Surrogate-model predictions for known or invented materials (not simulated directly):

RbNa₂Sr₂SbO₆ in C2/m, No. 12, (112̄) slab by ML-DFT (r2SCAN) => ionization potential 3.86 eV
β-AlGaO3/β-Al0.75In0.5Ga0.75O3 on β-In0.25Ga1.75O3(−201) by an ML model of a dielectric-dependent hybrid with spin–orbit coupling (remark: this method failed a lab check) => hole barrier from the first layer into the second -0.35 eV
PtHf5Sn6S24 in P-31m by ML-r2SCAN and r2SCAN+rVV10 => static dielectric constant 15.4
InCo₉Pd₃Se₃ in Pm, No. 6 by ML-DFT (r2SCAN) => bulk modulus 78 GPa
SrP8 in P-1 by ML-r2SCAN+rVV10 => mean electron effective mass 0.73 electron masses
In₂W₃O₁₂ (indium tungstate) in P6₃cm, No. 185 by ML-DFT (r2SCAN) => mean electron effective mass 7.0 electron masses
H19C17N5O10 in P21/c by ML-r2SCAN+rVV10 => hole mass 11.7 m_e
BaAlGe in P6₃/mmc, No. 194 by ML-DFT (r2SCAN) => plasma frequency 3.23 eV
Ti6PtTe2 in P-62m, (10-10) surface by ML-DFT (r2SCAN) => adsorption energy of OH by r2SCAN -2.78 eV
C₅H₅AlBr₃N in P2₁/c, No. 14 by ML-r2SCAN+rVV10, quasi-harmonic to first order => mean linear thermal expansion at 300 K by r2SCAN 25.1 10⁻⁶/K
In₀.₁₂₅Ga₀.₈₇₅As/In₀.₂₅Al₀.₇₅As₀.₃₁₂₅P₀.₆₈₇₅ interface, strained to InP (001) by ML-HSE06 with spin–orbit coupling (remark: this method failed a lab check) => electron barrier from the first layer into the second 0.42 eV
YPd2O4 in P-62m by ML-DFT-PBEsol => bulk modulus 174 GPa
K₃Mg₂BeF₉ in P3̄m1, No. 164 by ML-DFT (r2SCAN) => hole mass 6.7 m_e
Bi(0001) on ThO2(110) (fluorite structure) by ML-r2SCAN+rVV10 (remark: this method failed a lab check) => work of separation 0.39 J/m²
Ba₀.₅Sr₀.₅Hf₀.₇₅Ti₀.₂₅O₃/KNbO₃ interface, strained to SrTiO₃ (001) by an ML model of a dielectric-dependent hybrid with spin–orbit coupling (remark: this method failed a lab check) => hole barrier from the first layer into the second -0.13 eV
Zr₄C₃ in Pm3̄m, No. 221 by ML-DFT-PBEsol => formation energy -0.78 eV per atom